Machine-learning estimates, not calculations

According to ML-predicted r²SCAN+rVV10, cubic Ag (100) with a cubic Co2MnAl (100) overlayer has a work of separation of 3.14 J/m².

According to ML-predicted r²SCAN+rVV10, cubic AlSb (110) with a rhombohedral ZnTiO3 (0001) overlayer has a work of separation of 0.54 J/m².

At the ML-predicted r²SCAN+rVV10 level, P-6m2 NbN(10-10) on Pm-3m Ti3AlC(100) shows a work of separation of 4.38 J/m².

At the ML-predicted r²SCAN+rVV10 level, orthorhombic Ba3P4 (110) with a cubic HoTl (100) overlayer (remark: this method failed a lab check: work of separation) shows a work of separation of 1.82 J/m².